Estimated by a model fitted to DFT

Al(110) with a Zr(10-11) overlayer by estimated r2SCAN+rVV10 => work of interfacial separation 3.2 J m-2
Pnma GeS(001) on P2/c ScNbO4(010) by estimated r2SCAN+rVV10 => work of interfacial separation 0.4 J m-2
P42/nmc Nb4O5(100) on Fd-3m PrPt2(110) by estimated r2SCAN+rVV10 => work of interfacial separation 3.4 J m-2
HfSe<sub>3</sub>(001) with a CaCd<sub>2</sub>Sb<sub>2</sub>(10-11) overlayer by estimated r2SCAN+rVV10 => work of interfacial separation 0.5 J m-2
Pnnm InS(010) on R-3m GaGeTe(0001) by estimated r2SCAN+rVV10 => work of interfacial separation 0.2 J m-2